Estimates, from a fitted model

# ML-estimated Young's modulus [GPa]
KN, 29.3
YTaAl, 132
Cr2InSe, 83
Ti0.6W0.4C, 521
C0.9975Pt0.0025, 1140
Pt0.7Ir3.3, 417
SiC0.9661O0.0508B0.015, 387
Pt2.47Rh1.53, 268
Pr6Ni13Pb, 96
TiHf4CO4, 284
Y0.02Mg2.98Sb2, 40.2
Cu3Si, 167
Mg3Er0.3675Bi0.1225Sb1.5Te0.01, 58
ZrCdCu, 130